Estimates from a network trained on simulations for materials that may not exist.

zirconium mercury fluoride ZrHg2F6 in R-3 / ML-r²SCAN+rVV10 / ΔHf -2.8 eV atom⁻¹
tin palladium fluoride SnPdF4 in R-3, (3-1-21)-oriented surface, from the bulk band edges / ML-DFT (r2SCAN) / IP 6.3 eV
aluminium phosphate (110) surface in Pnma / ML-DFT (r2SCAN) / IP 8.1 eV
lead holmium indium oxide Pb4Ho3InO14 in R-3m, Sn_In / ML-DD-RSH-CAM (remark: further charges may be stable; 4f levels left out) / (0/−) acceptor level above the valence band 3.2 eV
Ca6AgIn3 in P21/m / ML-DFT (r2SCAN) / predicted band gap Eg 0.0 eV
Ca3Sc6Ag3Au4 in I222 / ML-DFT (r2SCAN) / predicted band gap Eg 0.0 eV
thallium lutetium fluoride TlLuF4 in I41/a / ML-DFT (r2SCAN) / electronic contribution to the dielectric constant 2.8
amorphous Si66Ti22Zn12 oxide / ML-r²SCAN+rVV10 (remark: a learned potential made the glass) / formation energy per atom (E_form) -2.9 eV atom⁻¹
CoAl(110) on Sn-ended SrSnO3(010) (orthorhombic perovskite structure) / ML-r²SCAN+rVV10 with HSE06 band edges / n-type Schottky barrier height 0.6 eV
amorphous Al67Hf19Si7Mg7 oxynitride with 8% N / ML-r²SCAN+rVV10 (remark: a learned potential made the glass) / formation energy per atom (E_form) -3.1 eV atom⁻¹
Pd2Ir6Cu3Al4Nb2 in P1 / ML-DFT (r2SCAN) / predicted band gap Eg 0.0 eV
PtRu2Br2O3F5 in Pbcm / ML-DFT (r2SCAN) / bulk modulus B0 46 GPa